| Crystal | Space group | System | Method | Remark | Result |
|---|---|---|---|---|---|
| Zr2WSi | #123 | neutral tungsten vacancy defect (Vac_W), at the W-rich extreme | ML-DFT-r2SCAN | - | formation energy 1.5 eV |
| K solute in hcp Co at 750 K | - | - | ML-DFT-r2SCAN | - | segregation free energy at grain boundaries (ΔF_seg) -1.7 eV |
| Ti13.1Ta11.5Zr4.8Al2.5O68.2 glass | - | - | ML-r²SCAN+rVV10 | a learned potential made the glass | formation energy per atom -3.2 eV atom⁻¹ |
| K2OsO3 | #147 | neodymium at the osmium position (Nd_Os), at the allowed chemical potentials that minimize its formation energy | ML-r²SCAN with HSE06 band edges | further charges may be stable | formation energy ΔEf with the Fermi level at the center of the bandgap 3.1 eV |
| Na on GaSb(110) | - | - | ML-DFT-r2SCAN | - | specific interfacial energy -1.1 J/m^2 |
| Mg5Se3S2 | P63/mmc | at 300 K | ML-r²SCAN+rVV10 | - | isotopically pure lattice thermal conductivity 4 W/m·K |
| AuCu3 on AlN(10-10) | - | - | ML-DFT-r2SCAN | - | specific interfacial energy 2.1 J/m^2 |
| BeSe(110) [F-43m] with an AlF3(01-12) [R-3c] overlayer | - | - | ML-r²SCAN+rVV10 | this method failed a lab check | work of separation W_sep 0.7 J/m^2 |
| As3TaSe4 | #215 | - | ML-DFT-r2SCAN | - | total (electronic + ionic) dielectric constant 9 |
| Cs3AlO3 | #55 | - | ML-DFT-r2SCAN | - | hole effective mass 11 m₀ |
| Im-3m Cr(111) on P-6m2 WC(10-10), fit 2 | - | - | ML-r²SCAN+rVV10 | this method failed a lab check | work of separation W_sep 4.8 J/m^2 |
| O | #194 | - | ML-r²SCAN+rVV10 | - | αV/3 at room temperature 26 ppm/K |
| MoO2(010) [P2_1/c]/ZnSe(110) [F-43m] Schottky contact | - | - | ML-r²SCAN+rVV10 with HSE06 band edges | this method failed a lab check | n-type barrier height 1.5 eV |
| KTh8Tl3P12O48 | #4 | - | ML-DFT-r2SCAN | - | r2SCAN high-frequency relative permittivity 3.1 |
| Fe4AlGe | #26 | - | ML-DFT-r2SCAN | - | ħω_p 4.3 eV |
| CuZrF6 | P-1 | - | ML-DFT-r2SCAN | without LO-TO splitting | highest Γ-point phonon frequency 624 cm^-1 |
| LaCo2P2 | I4/mmm | (001) surface | ML-RPBE | - | ΔE_ads(OH) at the RPBE level -1.8 eV |
| Nd2W3O12 (11-1) surface | #15 | - | ML-DFT-r2SCAN | - | adsorption energy E_ads of H at the r2SCAN level 0.9 eV |
| SrSi7N10 | #7 | silicon antisite on the nitrogen site (Si_N) | ML-DFT-HSE06 | further charges may be stable | acceptor ionization energy (0/-1) 3.0 eV |
| Sr2ScAl2CrO8 | #11 | - | ML-DFT-HSE06 | - | E_form -3.1 eV atom⁻¹ |
| Ga(010)–PbF2(110) (fluorite type) interface | - | - | ML-r²SCAN+rVV10 | this method failed a lab check | work of separation W_sep 0.5 J/m^2 |
| La22.9In14.2Zr2.4O60.5 glass | - | - | ML-DFT-r2SCAN | a learned potential made the glass | DC dielectric constant 22 |
| BaxPb1−xSnO3 (x = 0.5)/KTaxNb1−xO3 (x = 0.5), coherently strained to (001)-oriented NaNbO3 | - | - | an ML model of a dielectric-dependent hybrid with spin–orbit coupling | this method failed a lab check | ΔEc (KTa0.5Nb0.5O3 relative to Ba0.5Pb0.5SnO3) -0.3 eV |
| Cr solute in Mo at 600 K | - | - | ML-DFT-r2SCAN | - | segregation free energy at grain boundaries (ΔF_seg) -0.4 eV |